Estimates for ideal, clean interfaces

crystal, method, remark, ideal work of separation [J m-2]
P-6m2 WC(10-10) on P-6m2 WN(10-10), surrogate r²SCAN+rVV10, -, 3.54
monoclinic Cu6Sn5 (110)/cubic TaIr3 (110) interface, surrogate r²SCAN+rVV10, -, 4.05
hexagonal Ti2AlC (0001)/trigonal Pr2O3 (0001) interface, surrogate r²SCAN+rVV10, this method failed a lab check: work of separation, 2.27
Pm-3m Sc3InN(111) on Pnma LaGaO3(110), surrogate r²SCAN+rVV10, this method failed a lab check: work of separation, 2.48
hexagonal Tc (0001)/tetragonal CuAu (101) interface, surrogate r²SCAN+rVV10, -, 3.76
cubic CdTe (100)/cubic KHgF3 (100) interface, surrogate r²SCAN+rVV10, -, 1.17
cubic Ni3Ge (100)/orthorhombic RuSb2 (101) interface, surrogate r²SCAN+rVV10, this method failed a lab check: work of separation, 3.36
orthorhombic GaO2H (100)/cubic PbSe (100) interface, surrogate r²SCAN+rVV10, -, 0.44
hexagonal Ho (0001)/cubic KCl (100) interface, surrogate r²SCAN+rVV10, this method failed a lab check: work of separation, 0.39
Fm-3m Pb(100) on Cmcm TiSi2(010), surrogate r²SCAN+rVV10, -, 1.7
hexagonal WN (10-10)/rhombohedral RbTbS2 (10-11) interface, surrogate r²SCAN+rVV10, this method failed a lab check: work of separation, 0.32
cubic LaRh2 (110)/rhombohedral LaAlO3 (10-14) interface, surrogate r²SCAN+rVV10, this method failed a lab check: work of separation, 1.78